Within ML-r2SCAN meta-GGA, Pt12SnAl3 intermetallic (P4/mmm) is found to have a reflectivity for light of wavelength 450 nm of 62.5 %.
Ag6AuGa intermetallic (Amm2) was studied in ML-r2SCAN meta-GGA, where its reflectivity for light of wavelength 450 nm equals 73.1 %.
Li2PmTl intermetallic (Pmmm) was studied in ML-r2SCAN+rVV10, where its reflectivity for light of wavelength 450 nm equals 50.9 %.
Ba3Co4Al7 intermetallic (C2/m) was studied in ML-r2SCAN meta-GGA, where its reflectivity for light of wavelength 450 nm equals 47.8 %.
Sr2Zn2In intermetallic (C2/c) was studied in ML-r2SCAN meta-GGA, where its reflectivity for light of wavelength 450 nm equals 54.9 %.
Within ML-r2SCAN meta-GGA, lanthanum iridium antimonide (LaIrSb) (P-62m) is found to have a reflectivity for light of wavelength 450 nm of 45.9 %.
Within ML-r2SCAN meta-GGA, TiNbNi4 intermetallic (I4/mcm) is found to have a reflectivity for light of wavelength 450 nm of 59.9 %.
Sc5PtIn4 (P4/mmm) was studied in ML-r2SCAN meta-GGA, where its reflectivity for light of wavelength 450 nm equals 46.7 %.
Ag4Au (C2/m) was studied in ML-r2SCAN meta-GGA, where its reflectivity for light of wavelength 450 nm equals 66.2 %.
BaMnGa3 intermetallic (Pm-3m) was studied in ML-r2SCAN meta-GGA, where its reflectivity for light of wavelength 450 nm equals 53.1 %.
Within ML-r2SCAN+rVV10, TiTaBi2 intermetallic (P4mm) is found to have a reflectivity for light of wavelength 450 nm of 51.2 %.
Ca5Zn2Bi5 intermetallic (C2/m) was studied in ML-r2SCAN+rVV10, where its reflectivity for light of wavelength 450 nm equals 50.7 %.
rhodium gallium oxide (Rh4Ga2O) (I4/mmm) was studied in ML-r2SCAN meta-GGA, where its reflectivity for light of wavelength 450 nm equals 54.3 %.
Within ML-r2SCAN meta-GGA, MgTa8Nb2 intermetallic (C2/m) is found to have a reflectivity for light of wavelength 450 nm of 46.8 %.
Within ML-r2SCAN meta-GGA, ordered BaIn1.5Ga0.5Al2 (P-4m2) is found to have a reflectivity for light of wavelength 450 nm of 62.8 %.
Within ML-r2SCAN meta-GGA, TaPd2Pt5 (I4/mmm) is found to have a reflectivity for light of wavelength 450 nm of 62.1 %.